# Approximate values from a learned model for real and hypothetical materials

We ran ML-r2SCAN+rVV10 on CuCo3Ge4 in Im-3m and found that its energy advantage of parallel spin alignment over the best alternative arrangement is 3 meV per magnetic atom.
We ran ML-r²SCAN on PdNiV2 in P4/mmm and found that its spin polarization of the density of states at the Fermi level is -1 %.
We ran ML-r²SCAN on W3ScGe2 in P6_3/mmc and found that its θD is 358 K.
We ran ML-r²SCAN on BaAg2Zn3 in Cmcm and found that its g(EF) is 0.458 per eV per atom.
We ran ML-r²SCAN on NiSiAsTe in P1 and found that its saturation magnetic polarisation Js is 0.020 T.
When Fe9AlMg49La14 in R-3m is calculated with ML-r²SCAN, the reflectance at a wavelength of 550 nm is 65.1 %.
We ran ML-r²SCAN on AgLiK2F6 in Fm-3m and found that its net magnetic moment μ is 0.000 μB per atom.
We ran ML-r2SCAN+U on TiCO3 in P6_3cm and found that its Young modulus is 91 GPa.